Estimated by a model fitted to DFT

According to surrogate r2SCAN+rVV10, Li (110) on a polar orthorhombic hafnia-type ZrO₂ (110) substrate (remark: this method failed a lab check: a work of adhesion's change between two substrates) has a work of interfacial separation per unit area of 1.53 J/m^2. According to surrogate r2SCAN+rVV10, Pm-3m FeRh(110) on Pnma BaCu2Se2(101) (remark: this method failed a lab check: work of separation) has an interface separation energy of 1.93 J/m^2. According to surrogate r2SCAN+rVV10, orthorhombic Hf₃AlN (001) on cubic SrS (100) (remark: this method failed a lab check: work of separation) has an interface separation energy of 1.03 J/m^2. At the surrogate r2SCAN+rVV10 level, hexagonal Pm (0001) on rhombohedral HgIn (112̄0) shows an interface separation energy of 2.28 J/m^2.